# Neural-network predictions for possibly hypothetical materials

When the RhPb$_2$/InGaP$_2$(001) interface is calculated with ML-r2SCAN with HSE06 band edges (remark: this method failed a lab check), the Schottky barrier Φ$_n$ is 0.97 eV.